At the ML-r2SCAN with HSE06 band edges level, ScRu on 6H-SiC(000-1) (remark: this method failed a lab check) shows an electron barrier of 1.65 eV.
At the ML-r2SCAN+rVV10 level, melt-quenched amorphous TaOxNy (N/(N+O) = 0.15) (remark: a learned potential made the glass) shows a Young's modulus of 109 GPa.
According to ML-r2SCAN+rVV10, melt-quenched amorphous Hf0.56Ca0.44O1.56 (remark: a learned potential made the glass) has a Young's modulus of 107 GPa.
At the ML-r2SCAN+rVV10 with HSE06 band edges level, C2/c Nb2O5(001) on Cmcm BaZnOS(010) shows a valence offset (film less substrate) of -2.05 eV.
According to ML-r2SCAN+rVV10, melt-quenched amorphous Al0.36Zr0.27Hf0.22Ta0.15O1.895 (remark: a learned potential made the glass) has a formation energy of -3.43 eV/atom.
According to ML-r2SCAN+rVV10, Gd2Bi2PSe7S3 (No. 143) (remark: without LO-TO splitting) has a top optical phonon of 518 cm⁻¹.
At the ML-HSE06 with spin–orbit coupling level, the interface of Al0.75In0.25As with In0.6875Al0.3125As0.125P0.875 grown on GaAs(001) (remark: this method failed a lab check) shows an electron barrier from the first layer into the second of 0.01 eV.
At the ML-r2SCAN level, (Ga,In)Ox-inserted amorphous SiO2/HfO2 (inserted cations: 75% Ga, 25% In) (remark: a learned potential made the glass; this method failed a lab check; the HfO2 is largely crystalline) shows a threshold shift of 0.047 V.